At the ML-r2SCAN+U level, Fe2CrPt3(SbO4)6 [P-1] shows a bulk modulus B_0 of 199 GPa.
According to ML-r2SCAN meta-GGA, CoPd4Zn [P4/mmm] has a bulk modulus B_0 of 175 GPa.
At the ML-r2SCAN+U level, ScMoF6 [Fm-3m] shows a bulk modulus B_0 of 104 GPa.
According to ML-r2SCAN meta-GGA, Y8CoPtRh4 [Fm-3m] has a bulk modulus B_0 of 88 GPa.
According to ML-r2SCAN meta-GGA, CsZr3Te2 [P4/mmm] has a bulk modulus B_0 of 47 GPa.
At the ML-r2SCAN meta-GGA level, CrO4Rh [P4/mmm] shows a bulk modulus B_0 of 253 GPa.
According to ML-r2SCAN+rVV10, Pd4MgSi [Pmc2_1] has a bulk modulus B_0 of 157 GPa.
At the ML-r2SCAN meta-GGA level, Y3As2Se [P63/mmc] shows a bulk modulus B_0 of 81 GPa.